{"formula": "Se5 Te1", "sg": "No. 5", "case": "point defect N_{Se}, growth conditions giving the lowest defect formation energy", "xc": "ML-r2SCAN with HSE06 band edges", "remark": "further charges may be stable", "formation energy with Fermi level in mid gap [eV]": 3.3}
{"formula": "InGa3As4", "sg": "P-43m", "case": "As on Ga's site, in the growth that favours it most", "xc": "ML-r2SCAN with HSE06 band edges", "remark": "further charges may be stable", "formation energy with Fermi level in mid gap [eV]": 1.3}
{"formula": "magnesium orthosilicate (Mg₂SiO₄)", "sg": "No. 62", "case": "point defect N_{O}, growth conditions giving the lowest defect formation energy", "xc": "ML-r2SCAN with HSE06 band edges", "remark": "further charges may be stable", "formation energy with Fermi level in mid gap [eV]": 2.1}
{"formula": "InAs", "sg": "P63mc", "case": "Cr on In's site", "xc": "an ML model of the study of a defect (r2SCAN+rVV10, against HSE06's band edges)", "remark": "further charges may be stable", "defect's formation energy in mid-gap, under the growth that favours it [eV]": 1.4}
{"formula": "kiddcreekite Cu₆SnWS₈", "case": "point defect Sb_{Sn}, growth conditions giving the lowest defect formation energy", "xc": "ML-r2SCAN with HSE06 band edges", "remark": "further charges may be stable", "formation energy with Fermi level in mid gap [eV]": 0.2}
{"formula": "Cd3Se2S", "sg": "Cc", "case": "interstitial H", "xc": "an ML model of the study of a defect (r2SCAN+rVV10, against HSE06's band edges)", "remark": "further charges may be stable", "defect's formation energy in mid-gap, under the growth that favours it [eV]": 1.3}
{"formula": "Mn1 O8 Sc4", "sg": "No. 12", "case": "point defect Cl_{O}, growth conditions giving the lowest defect formation energy", "xc": "ML-r2SCAN with HSE06 band edges", "remark": "further charges may be stable", "formation energy with Fermi level in mid gap [eV]": 1.3}
{"formula": "Cu1 Ga1 Hf1 S4", "sg": "No. 91", "case": "point defect Mg_{Cu}", "xc": "an ML model of the study of a defect (r2SCAN, against HSE06's band edges)", "remark": "further charges may be stable", "defect's formation energy in mid-gap, under the growth that favours it [eV]": -0.3}